Estimates, from a fitted model

Columns: ML-estimated C33 [GPa]; ML-estimated thermal conductivity [W/mK]; ML-estimated nanoindentation hardness [HV]; ML-estimated θ_D [kelvins]
PtSe, 230, 11, 270, 192
Ta5Ni2, 370, 11, 1106, 298
Zn3Pb, 79, 34, 111, 154
Sr0.035Zr0.035Al0.93N0.98O0.02, 330, 12, 1808, 827
Rb0.4Cs1.6F, 14, 1.5, 54, 91.6
NiClF, 47, 5.1, 215, 304
Na2CaMg(VO4)2, 160, 3.0, 529, 504
LiSbWSe4, 46, 0.9, 146, 174